Predictions of a model fitted to DFT for known or invented materials:

When RaCu3P3RhO9F9 (P-1) is calculated with ML-HSE06, the predicted band gap is 2.7 eV.